Rough figures, taken from calculations and perturbed at random.

At the approximate r²SCAN+rVV10 level, the ideal work of separation for a BaNb7O9 (001)/Cr2AlC (10-10) junction is about 1.45 J/m^2.
As for an YZn (100)/InSiTe3 (0001) junction (remark: this method failed a lab check: work of separation), the ideal work of separation with approximate r²SCAN+rVV10 comes out at 2.1 J/m^2.
The approximate r²SCAN+rVV10 number for the ideal work of separation of Re (0001) in contact with Li-terminated LiAlO2 (101) (remark: this method failed a lab check: a work of adhesion's change between two substrates) is 1.0 J/m^2.
The approximate r²SCAN+rVV10 functional places the ideal work of separation for a cubic LaAlO3 (110)/Dy2O3 (110) junction at 1.95 J/m^2.
Applied to Ba(110) on Mo2C(101) (ζ-Fe2N structure), approximate r²SCAN+rVV10 gives the ideal work of separation as about 2.74 J/m^2.
For Cu(001) on PbF2(111) (fluorite structure) (remark: this method failed a lab check: a work of adhesion's change between two substrates), we find the approximate r²SCAN+rVV10 ideal work of separation to be about 0.43 J/m^2.
Based on approximate r²SCAN+rVV10, the ideal work of separation for a Ta3N5 (001)/GaSb (110) junction is estimated at about 0.5 J/m^2.
According to approximate r²SCAN+rVV10, the ideal work of separation for P63/mmc Ti2InN(0001) on Fm-3m Au(111) equals about 3.97 J/m^2.
Checked the approximate r²SCAN+rVV10 ideal work of separation for Im-3m Cr(111) on Fm-3m Mg2Sn(111) (remark: this method failed a lab check: work of separation) and got 2.2 J/m^2.
Based on approximate r²SCAN+rVV10, the W_sep for the As bilayer is estimated at 0.5 J/m^2.
Method: approximate r²SCAN+rVV10; property: ideal work of separation; structure: F-43m CuI(110) on P3221 SiO2(01-11); value: 0.24 J/m^2.
For a system consisting of a LaSb5O12 (10-11)/InN (10-10) junction, the approximate r²SCAN+rVV10 ideal work of separation is about 0.49 J/m^2.
Note on a Mo2B (001)/BaMgF4 (010) junction (remark: this method failed a lab check: work of separation): ideal work of separation with approximate r²SCAN+rVV10 is 0.27 J/m^2.
If you need the ideal work of separation for Cu (001) in contact with CaMoO4 (112) (remark: this method failed a lab check: a work of adhesion's change between two substrates), approximate r²SCAN+rVV10 gives 1.5 J/m^2.
Property: ideal work of separation; system: a MgAl2C2 (0001)/LiCoO2 (0001) junction; approximate r²SCAN+rVV10 value: about 0.85 J/m^2.
Q: What is the approximate r²SCAN+rVV10 ideal work of separation for a Bi2Ru2O7 (100)/HfO2 (010) (Pbca) junction (remark: this method failed a lab check: work of separation)? A: about 1.57 J/m^2.
We consider R-3m CuAlO2(01-12) on P63/mmc BN(0001), for which the approximate r²SCAN+rVV10 ideal work of separation is 0.31 J/m^2.
